{"compound": "ZrY2Rb2S6", "space_group": "C2/m", "system": "Zr self-interstitial (Zr_i), growth conditions most conducive to defect formation", "method": "ML-r2SCAN+rVV10 with HSE06 band edges", "remark": "further charges may be stable", "defect formation energy of the +1 charge state for E_F at the valence band edge [eV]": -0.4}
{"compound": "Sr2GeO4", "space_group": "Fddd", "system": "substitutional F on the O site (FO), growth conditions most conducive to defect formation", "method": "ML-r2SCAN with HSE06 band edges", "remark": "further charges may be stable", "defect formation energy of the +1 charge state for E_F at the valence band edge [eV]": -1.9}
{"compound": "ZnP2", "space_group": "P2_1/c", "system": "substitutional Se on the P site (SeP), growth conditions most conducive to defect formation", "method": "ML-r2SCAN with HSE06 band edges", "remark": "further charges may be stable", "defect formation energy of the +1 charge state for E_F at the valence band edge [eV]": 0.9}
{"compound": "chalcopyrite GaAgTe2", "system": "Te antisite on the Ga site (TeGa), growth conditions most conducive to defect formation", "method": "ML-r2SCAN+rVV10 with HSE06 band edges", "remark": "further charges may be stable", "defect formation energy of the +1 charge state for E_F at the valence band edge [eV]": 1.2}
{"compound": "Ba2AlGeN", "space_group": "P21/m", "system": "Y on Ba's site, in the growth that favours it most", "method": "ML-r2SCAN+rVV10 with HSE06 band edges", "remark": "further charges may be stable", "defect formation energy of the +1 charge state for E_F at the valence band edge [eV]": 0.3}
{"compound": "BiSbTe3", "space_group": "P2/m", "system": "H interstitial (H_i), growth conditions most conducive to defect formation", "method": "ML-r2SCAN+rVV10 with HSE06 band edges", "remark": "further charges may be stable", "defect formation energy of the +1 charge state for E_F at the valence band edge [eV]": 1.3}
{"compound": "MgScSbTe", "space_group": "P6_3mc", "system": "Mg vacancy (VMg), growth conditions most conducive to defect formation", "method": "ML-r2SCAN+rVV10 with HSE06 band edges", "remark": "further charges may be stable", "defect formation energy of the +1 charge state for E_F at the valence band edge [eV]": 2.0}
{"compound": "Sn3Ba4O10", "space_group": "I4/mmm", "system": "substitutional Y on the Ba site (YBa), growth conditions most conducive to defect formation", "method": "ML-r2SCAN with HSE06 band edges", "remark": "further charges may be stable", "defect formation energy of the +1 charge state for E_F at the valence band edge [eV]": -1.5}
{"compound": "CdMgGe2As4", "space_group": "I-4", "system": "substitutional Bi on the Ge site (BiGe), growth conditions most conducive to defect formation", "method": "ML-r2SCAN+rVV10 with HSE06 band edges", "remark": "further charges may be stable", "defect formation energy of the +1 charge state for E_F at the valence band edge [eV]": 0.7}
{"compound": "BaHf4Ti2N8O", "space_group": "P-1", "system": "O on N's site, in the growth that favours it most", "method": "ML-r2SCAN with HSE06 band edges", "remark": "further charges may be stable", "defect formation energy of the +1 charge state for E_F at the valence band edge [eV]": -1.9}
{"compound": "Be5Te4Se", "space_group": "Imm2", "system": "Te vacancy, in the growth that favours it most", "method": "ML-r2SCAN+rVV10 with HSE06 band edges", "remark": "further charges may be stable", "defect formation energy of the +1 charge state for E_F at the valence band edge [eV]": 2.5}
{"compound": "ordered Sc2Se0.5S2.5", "space_group": "C2/m", "system": "substitutional F on the S site (FS), growth conditions most conducive to defect formation", "method": "ML-r2SCAN with HSE06 band edges", "remark": "further charges may be stable", "defect formation energy of the +1 charge state for E_F at the valence band edge [eV]": -1.0}
{"compound": "LaYO3", "space_group": "P-1", "system": "O self-interstitial (O_i), growth conditions most conducive to defect formation", "method": "ML-r2SCAN with HSE06 band edges", "remark": "further charges may be stable", "defect formation energy of the +1 charge state for E_F at the valence band edge [eV]": 1.2}
{"compound": "Ba2Ga6O11", "space_group": "Pnnm", "system": "interstitial H, in the growth that favours it most", "method": "ML-r2SCAN with HSE06 band edges", "remark": "further charges may be stable", "defect formation energy of the +1 charge state for E_F at the valence band edge [eV]": -1.9}
{"compound": "Sr6SeS5", "space_group": "C2/m", "system": "substitutional H on the Se site (HSe), growth conditions most conducive to defect formation", "method": "ML-r2SCAN+rVV10 with HSE06 band edges", "remark": "further charges may be stable", "defect formation energy of the +1 charge state for E_F at the valence band edge [eV]": -0.4}
{"compound": "LiFrI2", "space_group": "P4/nmm", "system": "Li vacancy (VLi), growth conditions most conducive to defect formation", "method": "ML-r2SCAN+rVV10 with HSE06 band edges", "remark": "further charges may be stable", "defect formation energy of the +1 charge state for E_F at the valence band edge [eV]": 1.1}